| Compound | Symmetry | Case | Functional | Result |
|---|---|---|---|---|
| In12SbAs2P9 | I222 | - | ML-r2SCAN+rVV10 | Young's modulus 80 GPa |
| MgAl12ZnSi2P16 | Pnma | at 300 K | ML-r2SCAN+rVV10 | lattice thermal diffusivity 14 mm²/s |